Estimated by a model fitted to DFT

With surrogate r²SCAN+rVV10, we obtain for Pnma IrSi(011) on I-42d AgInSe2(101) (remark: this method failed a lab check: work of separation) a work of separation of 1.37 J/m². Calculations on I4/mcm TiSb2(101) on I-42d MgGeP2(110) with surrogate r²SCAN+rVV10 (remark: this method failed a lab check: work of separation) yield a work of separation of 1.19 J/m². With surrogate r²SCAN+rVV10, we obtain for Cmcm Sr2Ta2O7(010) on Pnma LaLuO3(001) a work of separation of 1.39 J/m². With surrogate r²SCAN+rVV10, we obtain for the interface between Zr(0001) and MgSiN2(100) (remark: this method failed its lab check) a work of separation of 2.75 J/m². With surrogate r²SCAN+rVV10, we obtain for the interface between Hf(0001) and CeO2(110) (remark: this method failed a lab check: a work of adhesion's change between two substrates) a work of separation of 3.29 J/m². Calculations on Cmc21 Rb2S3(100) on Fm-3m BaTe(100) with surrogate r²SCAN+rVV10 yield a work of separation of 0.3 J/m². With surrogate r²SCAN+rVV10, we obtain for P-4m2 InGaSb2(001) [zincblende (100)] on I-42m Cu2CdSnTe4(001) a work of separation of 0.74 J/m². With surrogate r²SCAN+rVV10, we obtain for C2/m Y2Si2O7(010) on Pm-3m RbCaF3(100) a work of separation of 1.4 J/m². Calculations on P-3m1 Ni2In3(0001) on R-3m Sb2Te3(0001) with surrogate r²SCAN+rVV10 (remark: this method failed a lab check: work of separation) yield a work of separation of 0.76 J/m². With surrogate r²SCAN+rVV10, we obtain for Pm-3m ZrRh3(100) on P-3m1 Er2O2Se(0001) (remark: this method failed a lab check: work of separation) a work of separation of 2.06 J/m². With surrogate r²SCAN+rVV10, we obtain for Fm-3m Ir(110) on P-3m1 CaCd2As2(0001) (remark: this method failed a lab check: work of separation) a work of separation of 2.74 J/m². With surrogate r²SCAN+rVV10, we obtain for P63/mcm Sc5Ge3(10-11) on R-3m KYS2(10-14) (remark: this method failed a lab check: work of separation) a work of separation of 1.11 J/m².